## junction between AlSb and AlGaSb (62.5% Al) grown on InP(001)
ML-HSE06 with spin–orbit coupling results
remark: this method failed a lab check
Ev(AlSb) - Ev(Al0.625Ga0.375Sb): -0.18 eV

## a-Y37Sc4.6O50.9N7.6
ML-DFT-r2SCAN results
remark: a learned potential made the glass
formation energy: -3.14 eV atom⁻¹

## Gd(SeO4)(OH) [P21/c, no. 14]
ML-DFT-r2SCAN results
mh*: 7.5 m0

## a-Mg0.6Si0.4O1.2N0.13/4H-SiC
ML-r²SCAN with hybrid band edges results
remark: a learned potential made the glass; this method failed a lab check
conduction band offset (CBO, Mg0.6Si0.4O1.2N0.13 relative to 4H-SiC): 1.28 eV

## Sc2InN [P63/mmc, no. 194], (10-10) slab
ML-DFT-r2SCAN results
r²SCAN adsorption energy of F: -2.61 eV

## Ni6GaTe2 [I4mm]
ML-DFT-r2SCAN results
bulk modulus B: 128 GPa

## CsCr(SeO4)2 [Pbca]
ML-DFT-HSE06 results
predicted band-gap energy: 4.67 eV

## Eu4Te4Se [C2/m, no. 12]
ML-DFT-r2SCAN results
heat of formation: -1.81 eV atom⁻¹